Machine-learning estimates, not calculations

Calculations on a defect pair of an interstitial potassium atom and a nitrogen substitutional on carbon in 4H-SiC with surrogate HSE06 yield a complex binding energy (positive if bound) for N_C^+ + K_i^+ + 2 e⁻ → (N_C–K_i)^0 of 0.43 eV.